Rough figures, taken from calculations and perturbed at random

monoclinic HfO2 (space group P21/c), one S atom in place of a host O atom directly beside F on the O sublattice; approximate HSE06 (remark: F_O–S_O(+7) is lower with its parts further apart; F_O–S_O(+7) may not be converged; F_O–S_O(+5) may not be converged; a level of F_O–S_O may be missing); charge transition level (+7/+5) below the conduction band minimum 5.22 eV